Learned estimates of DFT results for real and hypothetical materials (not simulated directly).

Within ML-r2SCAN, Al(N3)3 (Pm-3m) is found to have a mh of 3.5 m0.
Within ML-HSE06, monoclinic Nb2O5Sr2(101) surface (P21) (from the bulk band edges) is found to have an ionization potential of 2.90 eV.
tetragonal Al5CaCu2Ru (P4/mbm) was studied in ML-r2SCAN, where its formation energy equals -0.42 eV/atom.
Within ML-r2SCAN, monoclinic LiNaO12Si4Y2 (C2) is found to have a G-modulus of 51 GPa.
Within ML-r2SCAN, amorphous Al67La23Si10 oxide (remark: a learned potential made the glass) is found to have a static relative permittivity εr of 11.8.
Pnma InSbS3(001) on P63/mmc AuSn(10-11) was studied in ML-r2SCAN+rVV10 (remark: this method failed a lab check), where its W_sep equals 0.63 J/m².
trigonal Na2Pd3PtSe6 (P3) was studied in ML-r2SCAN+rVV10, where its formation energy equals -0.62 eV/atom.
Within ML-r2SCAN, CaPdGe2Si (P42/mmc) is found to have a B0 of 88 GPa.
Within an ML model of a dielectric-dependent hybrid + SOC, the β-Al0.25In0.25Ga1.5O3/β-In0.25Ga1.75O3 interface grown on β-AlIn0.5Ga0.5O3(−201) (remark: this method failed a lab check) is found to have a conduction band offset ΔEc (positive if lower in the first layer) of -0.14 eV.
Within ML-r2SCAN+rVV10, cubic ScAs(100) on a rhombohedral NaScO2(10-14) substrate (remark: this method failed a lab check) is found to have a W_sep of 0.80 J/m².
Within an ML model of a learned potential, amorphous Ge25Si13S62 (at.%) is found to have a mass density ρm of 2.47 g/cm^3.
Within ML-r2SCAN, orthorhombic FGdO(001) surface (Pnma) is found to have a surface energy γ of 1.02 J/m².